## La2TiO5 (Pnma)
ML-HSE06 hybrid DFT results
electronic permittivity: 3.98

## orthorhombic K$_2$S$_3$ (Aea2)
ML-r2SCAN meta-GGA results
electronic permittivity by r2SCAN: 3.52

## triclinic KPON$_4$H (P-1)
ML-HSE06 hybrid DFT results
electronic permittivity: 2.62

## Al2SiAgSF10 (C2/m)
ML-HSE06 hybrid DFT results
electronic permittivity: 2.31